Machine-learning estimates, not calculations

[estimated r2SCAN+rVV10] NbGe2(10-10) (P6_222)/BaBiO3(010) (C2/m) junction (remark: this method failed a lab check: work of separation): work of separation W_sep = 2.81 J/m²